Surrogate-model predictions

Formula & Functional & Remark & W_sep [J m⁻²] \\
\hline
ScAl3 (100)/LaSe (100) & ML-estimated r2SCAN+rVV10 & - & 1.3 \\
La (001)/B-terminated TaB2 (0001) & ML-estimated r2SCAN+rVV10 & this method has passed no lab check, and failed one on pairs that react & 3.7 \\
Rh (111)/HfGeO4 (112) & ML-estimated r2SCAN+rVV10 & this method failed a lab check: a work of adhesion's change between two substrates & 2 \\
Os (10-10)/SnO2 (110) & ML-estimated r2SCAN+rVV10 & this method failed a lab check: work of separation & 1.8 \\
PdGe (101)/Co2Si (101) & ML-estimated r2SCAN+rVV10 & - & 4.1 \\
TiO (001)/Zr5Te4 (110) & ML-estimated r2SCAN+rVV10 & - & 1.5 \\
Ir3Si4 (100)/MoB2 (10-11) & ML-estimated r2SCAN+rVV10 & - & 3.9 \\
Ag (111)/YRh2 (111) & ML-estimated r2SCAN+rVV10 & - & 2.3 \\
fcc Co (100)/Sb2Te2Se (0001) & ML-estimated r2SCAN+rVV10 & this method failed a lab check: work of separation & 1.8 \\
I-43m Pd16S7(110) on P-4m2 HgCdTe2(100) [zincblende (110)] & ML-estimated r2SCAN+rVV10 & this method failed a lab check: work of separation & 1.6 \\
CaAgP (10-10)/NaBr (100) & ML-estimated r2SCAN+rVV10 & - & 0.5 \\
FePt (101)/NaInSe2 (11-20) & ML-estimated r2SCAN+rVV10 & this method failed a lab check: work of separation & 1.4 \\
I4/mmm NbPd3(112) on I4/mmm ZrH2(101) & ML-estimated r2SCAN+rVV10 & - & 2.9 \\
P2/c ScTaO4(010) on P42/nmc HfO2(100) & ML-estimated r2SCAN+rVV10 & - & 1.9 \\
Ti3SiC2 (0001)/MoSe2 (0001) & ML-estimated r2SCAN+rVV10 & this method failed a lab check: work of separation & 2.1 \\
LaCuO3 (11-20)/Ta (110) & ML-estimated r2SCAN+rVV10 & - & 5.9 \\